Estimates for ideal, clean interfaces

Crystal, Theory, Remark, Work per unit area to separate the interface into two free surfaces [J/m²]
LaSb(100) [Fm-3m] on a Li2O(111) [Fm-3m] substrate, estimated r2SCAN+rVV10, this method failed a lab check: work of separation, 0.35
IrGe4(10-10) [P3121] on a CaI2(0001) [P-3m1] substrate, estimated r2SCAN+rVV10, this method failed a lab check: work of separation, 0.29